Estimated by a model fitted to DFT

Crystal  Functional  Remark  Separation work [J m⁻²]
cubic TaN(100) deposited on rhombohedral BaNiF$_{6}$(10$\bar{1}$0)  ML-predicted r²SCAN+rVV10  this method failed a lab check: work of separation  3.38